Surrogate-model predictions

When substitutional lutetium paired with substitutional tellurium in Ge is calculated with ML-estimated DFT-HSE06, the binding energy (positive if they attract) (Lu_Ge(-1) + Te_Ge(+2) → Lu_Ge–Te_Ge(+1)) is 1.03 eV.
When antimony interstitial migration in monoclinic Al2O3 in C2/m (θ-phase, q=+3) is calculated with ML-DFT-r2SCAN, the migration barrier is 1.44 eV.